- a-Te<sub>0.83</sub>Zn<sub>0.17</sub>O<sub>1.83</sub>: ML-r²SCAN (remark: a learned potential made the glass) static dielectric constant 21
- a-Te<sub>0.48</sub>Ga<sub>0.27</sub>Sn<sub>0.25</sub>O<sub>1.865</sub>: ML-r²SCAN (remark: a learned potential made the glass) static dielectric constant 15
- a-Ag<sub>36</sub>Co<sub>8</sub>H<sub>24</sub>N<sub>32</sub> (ρ = 2.526 g/cm³): ML-r²SCAN (remark: a learned potential made the glass) static dielectric constant 16
- a-S<sub>31</sub>Se<sub>30</sub>Sn<sub>39</sub>: ML-r²SCAN (remark: a learned potential made the glass) static dielectric constant 25
- amorphous Si39Nb34Al18Hf9 oxide: ML-r²SCAN (remark: a learned potential made the glass) static dielectric constant 9
- amorphous Sr55Ta45 oxide: ML-r²SCAN (remark: a learned potential made the glass) static dielectric constant 14
- a-Ta<sub>0.61</sub>Ti<sub>0.24</sub>Ga<sub>0.15</sub>O<sub>2.23</sub>: ML-r²SCAN (remark: a learned potential made the glass) static dielectric constant 19
- amorphous B31H43N26 at 1.960 g/cm³: ML-r²SCAN (remark: a learned potential made the glass) static dielectric constant 5.6
- a-B<sub>0.58</sub>Mg<sub>0.29</sub>Si<sub>0.13</sub>O<sub>1.42</sub>: ML-r²SCAN (remark: a learned potential made the glass) static dielectric constant 5.4
- a-HfZrAlO<sub>x</sub>N<sub>y</sub> (Hf:Zr:Al = 46:45:9, O:N = 95:5): ML-r²SCAN (remark: a learned potential made the glass) static dielectric constant 21
- a-Mg<sub>0.33</sub>Sn<sub>0.28</sub>In<sub>0.27</sub>Ga<sub>0.12</sub>O<sub>1.475</sub>: ML-r²SCAN (remark: a learned potential made the glass) static dielectric constant 14
- amorphous Ti42Hf35Pb19Si4 oxide: ML-r²SCAN (remark: a learned potential made the glass) static dielectric constant 22
- a-Co<sub>6</sub>H<sub>20</sub>Si<sub>74</sub> (ρ = 2.195 g/cm³): ML-r²SCAN (remark: a learned potential made the glass) static dielectric constant 15
- a-SiZrO<sub>x</sub>N<sub>y</sub> (Si:Zr = 90:10, O:N = 63:37): ML-r²SCAN (remark: a learned potential made the glass) static dielectric constant 6.7
- amorphous Mg49B22Si16Ge13 oxynitride with 55% N: ML-r²SCAN (remark: a learned potential made the glass) static dielectric constant 9
- a-Nb<sub>0.5</sub>Ti<sub>0.4</sub>La<sub>0.1</sub>O<sub>2.2</sub>: ML-r²SCAN (remark: a learned potential made the glass) static dielectric constant 27
- amorphous Si41B41O18 at 2.102 g/cm³: ML-r²SCAN (remark: a learned potential made the glass) static dielectric constant 14
- a-Al<sub>61</sub>H<sub>39</sub> (ρ = 2.067 g/cm³): ML-r²SCAN (remark: a learned potential made the glass) static dielectric constant 13
- a-Si<sub>0.48</sub>P<sub>0.34</sub>Ca<sub>0.1</sub>La<sub>0.08</sub>O<sub>2.03</sub>: ML-r²SCAN (remark: a learned potential made the glass) static dielectric constant 5.9
- a-Zr<sub>0.9</sub>Bi<sub>0.1</sub>O<sub>1.95</sub>: ML-r²SCAN (remark: a learned potential made the glass) static dielectric constant 25
- amorphous Al82Li18 oxide: ML-r²SCAN (remark: a learned potential made the glass) static dielectric constant 8
- amorphous La62Zn22Y16 oxide: ML-r²SCAN (remark: a learned potential made the glass) static dielectric constant 23
- a-Si<sub>0.53</sub>Al<sub>0.21</sub>Ti<sub>0.16</sub>B<sub>0.1</sub>O<sub>1.845</sub>: ML-r²SCAN (remark: a learned potential made the glass) static dielectric constant 5.6
- a-Ge<sub>20</sub>Sb<sub>16</sub>Se<sub>12</sub>Zn<sub>52</sub>: ML-r²SCAN (remark: a learned potential made the glass) static dielectric constant 22
- a-Hf<sub>0.68</sub>Ca<sub>0.26</sub>Sr<sub>0.06</sub>O<sub>1.68</sub>: ML-r²SCAN (remark: a learned potential made the glass) static dielectric constant 17
- a-AlSrHfO<sub>x</sub>N<sub>y</sub> (Al:Sr:Hf = 51:37:12, O:N = 54:46): ML-r²SCAN (remark: a learned potential made the glass) static dielectric constant 13
- a-Ge<sub>53</sub>Sc<sub>22</sub>Te<sub>25</sub>: ML-r²SCAN (remark: a learned potential made the glass) static dielectric constant 24
- a-As<sub>39</sub>Ge<sub>5</sub>Se<sub>56</sub>: ML-r²SCAN (remark: a learned potential made the glass) static dielectric constant 11
- a-AlSiO<sub>x</sub>N<sub>y</sub> (Al:Si = 65:35, O:N = 52:48): ML-r²SCAN (remark: a learned potential made the glass) static dielectric constant 9
- a-AlHfZrSiO<sub>x</sub>N<sub>y</sub> (Al:Hf:Zr:Si = 53:26:15:6, O:N = 89:11): ML-r²SCAN (remark: a learned potential made the glass) static dielectric constant 14
- amorphous Zr40Hf32La28 oxynitride with 43% N: ML-r²SCAN (remark: a learned potential made the glass) static dielectric constant 26
- amorphous Hf53Au31Ti16 oxide: ML-r²SCAN (remark: a learned potential made the glass) static dielectric constant 20